Estimates from a network trained on simulations for materials that may not exist (not first-principles results)

Calculations on Pd2CuGa4 in R-3m with ML-r2SCAN+rVV10 yield a compression modulus of 120 GPa.
Calculations on a (001) slab of CoGa2 in P4/mmm with ML-r²SCAN yield a vacuum work function of 4.2 eV.